Within an ML model of the study of adsorption in HSE06 (starting from r2SCAN+rVV10's structures), the (0 1 -1) surface of MnSnGe2S6 (space group P-1, triclinic) is found to have an E_ads of CO (HSE06) of -0.2 eV. The (10-17) surface of Mn-Rh-Sn compound MnRh4Sn2 (space group R-3m, rhombohedral) was studied in ML-r²SCAN, where its work function Φ equals 4.5 eV. Fe6ZnB2 (iron zinc boride) (space group Immm, orthorhombic) was studied in ML-r²SCAN, where its ΔEf equals -0.1 eV per atom. The (2 0 1) surface of Ni5Al4Ge (nickel aluminum germanide) (space group P4/nbm, tetragonal) was studied in ML-PBEsol, where its work function Φ equals 4.7 eV. Cs2GaO4 (cesium gallium oxide) (space group Pnma, orthorhombic) was studied in ML-r2SCAN+U, where its effective hole mass equals 15 m₀. Within ML-r²SCAN, CaMg2Ni4As4 (space group I4/mmm) is found to have an ωp of 3.5 eV. MoGaP (molybdenum gallium phosphide) (space group Fdd2, orthorhombic) was studied in ML-HSE06, where its predicted band gap equals 0.0 eV. amorphous SiNbON (31.4 at.% Si, 6.9 at.% Nb, 24.7 at.% O and 37 at.% N) was studied in ML-r2SCAN+rVV10 (remark: a learned potential made the glass), where its elastic modulus (E) equals 162 GPa.